Estimates for ideal, clean interfaces

formula & theory & remark & work of separation [J/m²] \\
\hline
Y$_2$C(10$\bar{1}$4) [R$\bar{3}$m]/ScSi(001) [Cmcm] & ML-predicted r2SCAN+rVV10 & - & 1.89 \\
Dy(0001) [P6$_3$/mmc]/LiGa(100) [Fd$\bar{3}$m] & ML-predicted r2SCAN+rVV10 & - & 2.14 \\
ZrNi$_3$(10$\bar{1}$0) [P6$_3$/mmc]/Ag$_2$ZnSnS$_4$(001) [I$\bar{4}$2m] & ML-predicted r2SCAN+rVV10 & this method failed a lab check: work of separation & 2.2 \\
Y(0001) in contact with Mg-terminated MgB$_2$(0001) & ML-predicted r2SCAN+rVV10 & this method has passed no lab check, and failed one on pairs that react & 2.04 \\
IrGe(001) [Pnma]/HfGe$_2$(010) [Cmcm] & ML-predicted r2SCAN+rVV10 & - & 2.94 \\
Ba$_3$V$_2$O$_8$(0001) [R$\bar{3}$m]/CaI$_2$(0001) [P$\bar{3}$m1] & ML-predicted r2SCAN+rVV10 & - & 0.2 \\
TaB$_2$(0001) [P6/mmm]/Si$_2$N$_2$O(110) [Cmc2$_1$] & ML-predicted r2SCAN+rVV10 & this method failed a lab check: work of separation & 2.65 \\
Cmcm LaRh(010) on I4/mmm TiAl3(112) & ML-predicted r2SCAN+rVV10 & - & 2.09 \\
Pm-3m ZrRu(110) on R-3m CuInO2(01-12) & ML-predicted r2SCAN+rVV10 & this method failed a lab check: work of separation & 2.76 \\
MgAu(110) [Pm$\bar{3}$m]/Nb$_3$Sn(110) [Pm$\bar{3}$n] & ML-predicted r2SCAN+rVV10 & - & 2.9 \\
LiGa(100) [Fd$\bar{3}$m]/LuRh$_2$(110) [Fd$\bar{3}$m] & ML-predicted r2SCAN+rVV10 & - & 3.14 \\
Cs$_2$S(001) [Pnma]/CdCN$_2$(01$\bar{1}$2) [R$\bar{3}$m] & ML-predicted r2SCAN+rVV10 & - & 0.47 \\
Pnma PdGe(101) on Pnma Sr2Sn(001) & ML-predicted r2SCAN+rVV10 & this method failed a lab check: work of separation & 1.73 \\
Cmcm TaB(010) on F-43m ScPtSb(110) & ML-predicted r2SCAN+rVV10 & this method failed a lab check: work of separation & 3.22 \\
AuSn(0001) [P6$_3$/mmc]/ZrNi$_3$(10$\bar{1}$0) [P6$_3$/mmc] & ML-predicted r2SCAN+rVV10 & - & 2.85 \\
P63/m Nb3Se4(10-10) on P21/c SrBiO3(010) & ML-predicted r2SCAN+rVV10 & this method failed a lab check: work of separation & 2.37 \\